Approximate values: calculated results with some random noise added.

Entry for the (As_N–Ca_Ga) defect complex in wurtzite gallium mononitride (remark: As_N–Ca_Ga can rearrange into a lower defect): approximate r²SCAN energy of the lowest-lying structure found with net charge -1 and pair distance 3.74 Å, referenced to the closest pair = about -0.58 eV.
In the approximate r²SCAN description of the (Ga_Sb–Si_Sb) defect complex in zinc blende gallium(III) antimonide (F-43m, No. 216), the energy of the lowest-lying structure found with net charge -3 and pair distance 6.13 Å, referenced to the closest pair is about -0.3 eV.
Modelling the (V_O–V_Sn) defect complex in rutile tin(IV) oxide (remark: v_O–v_Sn can rearrange into a lower defect) with approximate r²SCAN, one finds that the energy of the lowest-lying structure found with net charge -2 and pair distance 3.61 Å, referenced to the closest pair is about 2.11 eV.
In the case of the (Hf_Al–O_N) defect complex in w-aluminium nitride, the energy of the lowest-lying structure found with net charge +2 and pair distance 3.64 Å, referenced to the closest pair from approximate r²SCAN is about -0.17 eV.
For the energy of the lowest-lying structure found with net charge -1 and pair distance 4.52 Å, referenced to the closest pair of the (C_Si–In_Si) defect complex in elemental silicon-I, approximate r²SCAN yields 0.72 eV.
With approximate r²SCAN, the energy of the lowest-lying structure found with net charge +1 and pair distance 3.23 Å, referenced to the closest pair for the (N_O–Si_Zn) defect complex in wurtzite zinc monoxide is 0.78 eV.
Using approximate r²SCAN, we find that the energy of the lowest-lying structure found with net charge -1 and pair distance 4.52 Å, referenced to the closest pair for the (Ga_Si–V_Si) defect complex in diamond cubic elemental silicon is 0.9 eV.
Result for the (Ga_Ti–V_O) defect complex in rutile titanium(IV) oxide (remark: sensitive to the host's soft mode), approximate r²SCAN level, energy of the lowest-lying structure found with net charge +1 and pair distance 3.49 Å, referenced to the closest pair: 0.4 eV.
Note that the approximate r²SCAN energy of the lowest-lying structure found with net charge +1 and pair distance 4.65 Å, referenced to the closest pair for the (P_Si–Si_Hf) defect complex in hafnon (hafnium(IV) silicate) is about 0.72 eV.
For the (K_Sn–Y_Sn) defect complex in α-tin(II) oxide, the energy of the lowest-lying structure found with net charge 0 and pair distance 4.94 Å, referenced to the closest pair at the approximate r²SCAN level of theory is 0.10 eV.
Next is Li on Al's site next to O on N's site in wurtzite AlN (P63mc), where approximate r²SCAN puts the energy of the lowest-lying structure found with net charge -1 and pair distance 3.08 Å, referenced to the closest pair at 1.44 eV.
Note on the (N_O–Ti_Hf) defect complex in hafnon (hafnium(IV) silicate): energy of the lowest-lying structure found with net charge -1 and pair distance 4.04 Å, referenced to the closest pair with approximate r²SCAN is 0.68 eV.
The predicted energy of the lowest-lying structure found with net charge +2 and pair distance 3.81 Å, referenced to the closest pair for the (F_O–Ta_Sn) defect complex in rutile tin(IV) oxide (P4_2/mnm, No. 136), using approximate r²SCAN, is about -0.1 eV.
The value we adopt for the approximate r²SCAN energy of the lowest-lying structure found with net charge +2 and pair distance 5.87 Å, referenced to the closest pair of the (S_As–S_As) defect complex in CuAu-type InGaAs2 (ordered arrangement of the alloy atoms) is about -0.14 eV.
For the (Li_Ga–N_O) defect complex in monoclinic gallium sesquioxide, the energy of the lowest-lying structure found with net charge -3 and pair distance 3.64 Å, referenced to the closest pair at the approximate r²SCAN level of theory is -0.7 eV.
For F on S's site next to a vacancy of S in 2H-MoS2 (P63/mmc) (remark: F_S–v_S(+1) has its parts in two layers), approximate r²SCAN gives the energy of the lowest-lying structure found with net charge +1 and pair distance 4.44 Å, referenced to the closest pair as about 0.0 eV.
Evaluating the energy of the lowest-lying structure found with net charge 0 and pair distance 4.37 Å, referenced to the closest pair for the (Hf_Al–Mg_Al) defect complex in 2H-aluminium nitride with approximate r²SCAN gives 0.24 eV.
